Estimates, from a fitted model

For each compound: ML-estimated shear modulus [GPa]; ML-estimated Debye characteristic temperature [kelvin]; ML-estimated enthalpy of formation [eV/at.]
YSi₆, 53, 504, -0.17
cubic K₂.₅₅Cs₀.₄₅Sb (space group Fm-3m, cubic), 8, 166, -0.54
Ti0.02Zr0.98B0.964, 130, 587, -0.8
LaGeAg3Sb2Se8, 17, 187, -0.58
CsPrZnS3, 18, 213, -1.8
hexagonal MgHo₄OTe₆ (space group P6₃mc, hexagonal), 27, 202, -1.8
Mg₂InW, 44, 286, 0.04
orthorhombic Ir₂N₂O (space group Cmc2₁, orthorhombic), 110, 374, -0.04
SiBMo, 180, 724, -0.45
MgN₂O₆, 14, 355, -1.0
La0.1Eu0.9 (space group Im-3m), 9, 121, -0.10
ScBr₂O₂, 14, 208, -2.1
cubic Zr₃TlC (space group Pm-3m, cubic), 80, 350, -0.66
CaLiF₃, 44, 548, -3.8
AlC₀.₄B₀.₆Mo, 130, 537, -0.40
Zn₃Bi₂, 15, 158, -0.02
Nb₀.₇Co₂.₃, 90, 431, -0.16
monoclinic Ta₂S₅ (space group P2/m, monoclinic), 27, 231, -1.0
Sc₀.₉Mo₀.₁, 31, 330, -0.10
LuCr₄Al₈, 77, 501, -0.25
Yb₀.₆Ti₀.₄, 16, 163, -0.03
Ba0.1Sr0.9Si, 31, 304, -0.52
RhSi₄B₁₈Pd, 130, 854, -0.14
ZnZrNi₂As₂, 52, 323, -0.67
Co₀.₁₁₇₆Fe₀.₄₇Ga₁.₉₈Mg₀.₀₀₂₄Mn₂.₄₃O₁₂Si₃, 78, 607, -2.6
Cr₂CuC, 90, 490, -0.02
hexagonal Ti₃Si₀.₂Ge₀.₈C₂ (space group P6₃/mmc, hexagonal), 130, 731, -0.9
SiTe₂I₄Br₈, 5.3, 108, -0.44
ZrC0.8645Ru0.0455 (space group Fm-3m), 150, 620, -1.0
Pb₃Cr₂F₁₂, 24, 265, -2.7
KGdH₄, 20, 309, -0.52
Eu0.27Sr0.73, 6.1, 131, -0.04